Surrogate-model predictions

Crystal	Theory	Remark	Work of separation [J m-2]
P4132 Ta3Al2C(100) on R-3c GaF3(10-14)	ML-r2SCAN+rVV10	this method failed a lab check: work of separation	2.14
Ir (100)/SiO2 (001) (P41212)	ML-r2SCAN+rVV10	this method failed a lab check: work of separation	2.01
Fm-3m Ag(111) on I-42d CuBSe2(110)	ML-r2SCAN+rVV10	this method failed a lab check: work of separation	0.62
TiSi (001)/CrSb (0001)	ML-r2SCAN+rVV10	-	2.55
hexagonal NbN (10-10)/Fe3Al (100)	ML-r2SCAN+rVV10	-	4.46
Hf2Ge (112)/RbHoSe2 (10-14)	ML-r2SCAN+rVV10	this method failed a lab check: work of separation	1.28
V3Ge (110)/NiAl (110)	ML-r2SCAN+rVV10	-	4.25
TiAl(101) on Li2CO3(001) (zabuyelite structure)	ML-r2SCAN+rVV10	this method failed a lab check: a work of adhesion's change between two substrates	0.67